Calculated results with some random noise added

With approximate HSE06, we obtain for the F_O-Zr_La complex in hexagonal lanthanum sesquioxide a charge-state transition level (2+/+) referenced to the VBM of 4.94 eV.
Calculations on the B_Si-C_Si complex in zincblende Si0.5Ge0.5 (F-43m) (ordered alloy) with approximate HSE06 (remark: B_Si–C_Si(-1) can rearrange into a lower defect; B_Si(-1) can rearrange into a lower defect; C_Si(0) can rearrange into a lower defect) yield a binding energy (Fermi energy at mid-gap, positive = bound) of -0.43 eV.
With approximate HSE06, we obtain for P on Ge's site next to a vacancy of Ge in alpha-quartz GeO2 (P3121) (remark: P_Ge–v_Ge(-3) may not be converged; P_Ge–v_Ge can rearrange into a lower defect) a charge-state transition level (−/3−) referenced to the VBM of 4.42 eV.
Calculations on Ag on Cd's site next to As on Te's site in zinc-blende CdTe (F-43m) with approximate HSE06 yield a binding energy ((Ag_Cd–As_Te)^{2-} formed from Ag_Cd^{-} + As_Te^{-}, positive = bound) of -0.56 eV.
With approximate HSE06, we obtain for C on O's site next to interstitial H in HfO2 (Pca21) a charge-state transition level (3+/+) referenced to the VBM of 2.65 eV.
With approximate HSE06, we obtain for the B_Ge-H_i complex in germanium-I (remark: at or just beyond a band edge in HSE06) a charge-state transition level (0/2−) referenced to the VBM of 0.57 eV.
Calculations on Cu on Ga's site next to O on As's site in zinc-blende GaAs (F-43m) with approximate HSE06 (remark: the host may rearrange around O_As(-1)) yield a binding energy (Fermi energy at the conduction band edge, positive = bound) of 0.41 eV.
Calculations on interstitial germanium diffusion in zincblende indium monophosphide (q=+2) with approximate HSE06 yield a three-dimensional migration energy of 1.41 eV.